ML-r²SCAN shifted to the HSE06 gap predicts that CaSiIrO<sub>5</sub> [C2/c] has a photon energy at which the direct absorption coefficient reaches 1 μm⁻¹ of 1.45 eV.

ML-DFT-r2SCAN predicts that V<sub>8</sub>Cu<sub>5</sub>Ag<sub>5</sub>W<sub>2</sub> [P4/mmm] has an atomization energy per atom with SOC of 4.27 eV per atom.

ML-r²SCAN+U predicts that ZnMn3F8 [P1] has an energetic preference for ferromagnetism over the lowest-lying alternative ordering of -10 meV per magnetic atom.

ML-DFT-r2SCAN gives La<sub>2</sub>Ir<sub>5</sub>B<sub>2</sub> [R-3m] an unscreened intraband plasma energy of 2.59 eV.

ML-DFT-r2SCAN predicts that CaPt<sub>5</sub>Ge<sub>2</sub> [Immm] has a mass per unit volume of 13.8 g/cm^3.

ML-DFT-r2SCAN gives La<sub>4</sub>Zr<sub>3</sub>Zn<sub>5</sub>Br [P4/mmm] a volume of 24.2 Å^3/atom.

ML-DFT-r2SCAN predicts that Bi<sub>2</sub>Cu<sub>2</sub>O<sub>2</sub>TeSe [P1] has a maximum phonon gap of 36 cm-1.

ML-DFT-r2SCAN gives Zr7Ag3SnSb8Pd14 [P4mm] an interband ε<sub>2</sub> at 1.5 eV of 22.0.

ML-DFT-r2SCAN predicts that Mg<sub>12</sub>Zn<sub>10</sub>InSn [P-3m1] has a Fermi-level density of states of 0.299 per eV per atom.

ML-DFT-r2SCAN gives ScGaO<sub>3</sub> [R-3] an electron effective mass for density of states calculations of 5.7 m0.

ML-DFT-r2SCAN gives Tl<sub>4</sub>Hf<sub>3</sub>O<sub>12</sub> [P-1] a highest polar LO phonon frequency of 697 cm-1.

ML-DFT-r2SCAN gives CaCo<sub>2</sub>Ge<sub>2</sub> [I4/mmm] a vibrational Helmholtz free energy at 50 K of 35.7 meV/atom.

ML-DFT-r2SCAN predicts that YCo2P2 [I4/mmm] has a minimum Drude plasma frequency over polarization directions of 3.69 eV.

ML-r²SCAN and r²SCAN+rVV10 gives MoNbOF9 [C2/c] a highest polar LO phonon frequency of 1063 cm-1.

ML-DFT-r2SCAN predicts that La<sub>2</sub>IrZnGa [R-3] has an interband ε<sub>2</sub> at 0.5 eV of 74.

ML-r²SCAN shifted to the HSE06 gap gives Rb<sub>3</sub>YF<sub>7</sub> [Cm] an Abbe no. of 13.5.

ML-DFT-r2SCAN gives WAl<sub>2</sub> [P6<sub>2</sub>22] an energy of the lowest plasmon mode of 19.7 eV.

ML-r²SCAN+U gives Rb<sub>10</sub>SbAsO<sub>10</sub> [P-1] (for T = 300 K) a median τ of heat-carrying phonons of 5.2 ps.

ML-DFT-r2SCAN predicts that NiInCr<sub>4</sub>Se<sub>8</sub> [F-43m] (for T = 300 K) has a median group velocity v<sub>g</sub> of the heat carriers of 2.26 km s⁻¹.

ML-DFT-r2SCAN gives Sc<sub>4</sub>CoAu [C2/c] a predicted E<sub>g</sub> (with SOC) of 0.00 eV.

ML-DFT-r2SCAN predicts that Y<sub>2</sub>RuIn<sub>3</sub> [P6<sub>3</sub>/mmc] has a DOS at the Fermi level (SOC included) of 0.470 per eV per atom.

ML-DFT-r2SCAN gives LaY<sub>2</sub>Cu<sub>6</sub> [P6/mmm] a mean imaginary dielectric constant ε₂ due to interband transitions at wavelengths of 800 to 2500 nm of 43.7.

ML-r²SCAN+U and HSE06 predicts that Sr<sub>2</sub>MnTeO<sub>6</sub> [Fm-3m] has a frequency of the most intense IR-active phonon of 585 cm-1.

ML-r²SCAN+rVV10 shifted to the HSE06 gap predicts that K<sub>3</sub>TaTe<sub>2</sub>S<sub>2</sub> [Fmm2] has a photon energy at which the direct absorption coefficient reaches 1 μm⁻¹ of 2.42 eV.

ML-DFT-r2SCAN predicts that TaTiMo2W2 [Imma] has a Q<sub>LSP</sub> (−ε′/ε″) at 633 nm of 0.05.

ML-DFT-r2SCAN predicts that BaHfSi₃O₉ [P6̄c2, hexagonal] (T = 300 K) has a lattice thermal conductivity along the c axis of 3.6 W/mK.

ML-r²SCAN and r²SCAN+rVV10 gives TlInAg<sub>2</sub>Te<sub>2</sub>Se<sub>2</sub> [P-1] a n<sub>max</sub> − n<sub>min</sub> of 0.233.

ML-DFT-r2SCAN predicts that ordered Mg<sub>0.5</sub>Zn<sub>0.5</sub>Ru [P4/mmm] has a square root of the mean-square Fermi velocity of 4.86 ×10⁵ m/s.

ML-r²SCAN+rVV10 gives Fm-3m Cu(111) on I4/mmm MoSi2(001), fit 2 a Φ(Cu) − Φ(MoSi<sub>2</sub>) of 0.37 eV.

ML-r²SCAN+rVV10 predicts that Pnma LaRhO3(100) on Pm-3n V3Sb(110) has a minimum interfacial distance of 1.85 Å.

ML-DFT-r2SCAN predicts that La<sub>2</sub>Rh<sub>4</sub>Al<sub>3</sub>Bi [P-4m2] has a CIELAB lightness of 78.1.

ML-DFT-r2SCAN predicts that Lu<sub>6</sub>BiP<sub>3</sub>Se<sub>2</sub> [C2/m] has an unscreened intraband plasma energy of 3.81 eV.